Estimated by a model fitted to DFT

| Crystal | Case | Functional | Binding energy evaluated at the conduction band's bottom [eV] |
|---|---|---|---|
| monoclinic ZrO2 | nearest-neighbor pair of interstitial Li and a W_Zr substitution | ML-HSE06 | 0.51 |